{"compound": "amorphous Y77Si7Zr10B6", "method": "ML-DFT (r2SCAN)", "remark": "a learned potential made the glass", "mass per unit volume [g/cm3]": 4.6}
{"compound": "Nb5B5Pd3Pt2", "space_group": "Immm", "method": "ML-DFT (r2SCAN)", "remark": "without LO-TO splitting", "highest optical phonon frequency at Γ [cm^-1]": 691}
{"compound": "Rh2O3(II)-type Ga2O3", "system": "H interstitial", "method": "ML-hybrid DFT (HSE06)", "remark": "further charges may be stable", "(+1/0) CTL above the VBM [eV]": 4.4}
{"compound": "In3PTe2S", "space_group": "Pmn21", "method": "ML-r2SCAN+rVV10", "valence-band hole effective mass [mₑ]": 0.6}